Estimated by a model fitted to DFT

ferroelectric orthorhombic hafnia, Mo<sub>Hf</sub>-Cd<sub>Hf</sub> complex
functional: estimated HSE06
remark: shallow levels aren't counted
(6−/5−) defect level above the top of the valence band: 5.81 eV

alpha-aluminum oxide, V<sub>O</sub>-Sn<sub>Al</sub> complex
functional: surrogate HSE06
pairing energy (positive = bound) for Sn<sub>Al</sub><sup>1+</sup> + V<sub>O</sub><sup>2+</sup> ⇌ (Sn<sub>Al</sub>-V<sub>O</sub>)<sup>3+</sup>: -0.83 eV

α-quartz silicon dioxide [P3<sub>2</sub>21, #154], Zn<sub>Si</sub>-Mg<sub>Si</sub> complex
functional: ML-estimated HSE06
remark: shallow levels aren't counted
(4−/3−) defect level above the top of the valence band: 4.87 eV

wurtzite gallium(III) nitride, Y<sub>Ga</sub>-Si<sub>Ga</sub> complex
functional: surrogate HSE06
pairing energy (positive = bound) for neutral defects: 0.14 eV

wurtzite aluminum nitride, interstitial molybdenum diffusion, +4 charge state
functional: ML-estimated r²SCAN
migration barrier: 2.1 eV

zincite (zinc(II) oxide), Ni<sub>i</sub>-Sn<sub>Zn</sub> complex
functional: ML-estimated HSE06
remark: shallow levels aren't counted
(1+/2+) defect level above the top of the valence band: 2.18 eV

GaAs [F-43m], Hf migration by the interstitial mechanism, zinc-blende, charge +4
functional: estimated HSE06
migration barrier: 2.23 eV

β-gallium(III) oxide [C2/m, #12], Na<sub>Ga</sub>-As<sub>O</sub> complex
functional: ML-HSE06
remark: shallow levels aren't counted
(1−/1+) defect level above the top of the valence band: 2.69 eV

cubic Y2O3 [Ia-3], Cu on Y's site next to Ga on Y's site
functional: estimated HSE06
pairing energy (positive = bound) for Cu<sub>Y</sub><sup>0</sup> + Ga<sub>Y</sub><sup>0</sup> ⇌ (Cu<sub>Y</sub>-Ga<sub>Y</sub>)<sup>0</sup>: 0.79 eV

zircon-type hafnium orthosilicate, bromine–vacancy pair moving on the oxygen sublattice, +3 charge state
functional: ML-predicted r²SCAN
migration barrier: 3.18 eV

rock-salt tantalum monocarbide, germanium–vacancy pair moving on the tantalum sublattice
functional: estimated r²SCAN
migration barrier: 4.38 eV

c-boron nitride, C<sub>i</sub>-Se<sub>N</sub> complex
functional: surrogate HSE06
pairing energy (positive = bound) for Se<sub>N</sub><sup>1+</sup> + C<sub>i</sub><sup>2-</sup> ⇌ (Se<sub>N</sub>-C<sub>i</sub>)<sup>1-</sup>: 2.8 eV

YOF [R-3m], Br migration by the interstitial mechanism, rhombohedral, charge +3
functional: surrogate r²SCAN
migration barrier: 1.77 eV

CuAu-I ordered As<sub>2</sub>GaIn, V<sub>In</sub>-Sr<sub>Ga</sub> complex, ordered alloy phase
functional: surrogate HSE06
remark: shallow levels aren't counted
(1−/0) defect level below the bottom of the conduction band: 0.26 eV

diamond cubic silicon [Fd-3m, #227], H<sub>i</sub>-Cl<sub>i</sub> complex
functional: ML-HSE06
pairing energy (positive = bound) for Cl<sub>i</sub><sup>1+</sup> + H<sub>i</sub><sup>1-</sup> ⇌ (Cl<sub>i</sub>-H<sub>i</sub>)<sup>0</sup>: 1.72 eV

In2O3 [Ia-3], C migration by the interstitial mechanism, bixbyite, charge 0
functional: ML-estimated HSE06
migration barrier: 2.07 eV